All results below come from a machine-learned surrogate that estimates what the named method would give; none is a calculation or measurement. Some random noise has been added.

Question: For a complex of substitutional Bi on the O site and a single P atom replacing O at nearest-neighbour separation in BeO (P63mc), what is the pair binding strength (energy by which the neutral pair lies below its separate neutral constituents) in estimated HSE06? Answer: about 2.69 eV.
Property: neutral-pair binding energy (positive when the pair is more stable than its separate neutral parts); system: a complex of a single Ti interstitial and F at an interstitial site at nearest-neighbour separation in LaAlO3 (R-3c); estimated HSE06 value: about 4.8 eV.
As for Te on the O sublattice directly beside an interstitial Pt atom in CeO2 (Fm-3m), the pair binding energy (energy of the isolated neutral defects minus that of the neutral pair) with estimated HSE06 comes out at about 0.2 eV.
For reference, the estimated HSE06 pair dissociation energy (energy needed to split the neutral pair into isolated neutral defects) for a defect pair in crystalline InGaZnO4, with Ga and Zn ordered in rows with Pt at an interstitial site next to the Sb_O substitutional defect is 2.51 eV.
Based on estimated HSE06, the neutral-state binding energy for a defect pair in TiO2 (I41/amd) with Ca at a site normally held by Ti next to a single Ta interstitial is estimated at 4.6 eV.
Result for the 1NN complex of a single Sb atom replacing Si with B at an interstitial site in Si2N2O (Cmc21), estimated HSE06 level, defect binding energy (pair and separate parts all uncharged, positive means bound): 2.8 eV.
If you need the defect-pair binding energy for a complex of H occupying one O site and F at an interstitial site at nearest-neighbour separation in GeO2 (P42/mnm) (remark: all defects neutral), estimated HSE06 gives 5.6 eV.
The estimated HSE06 prediction for the binding energy (energy released when two neutral defects form a neutral pair) of the C-on-O substitution adjacent to the Ti interstitial in LaAlO3 (R-3c) is 5.9 eV.
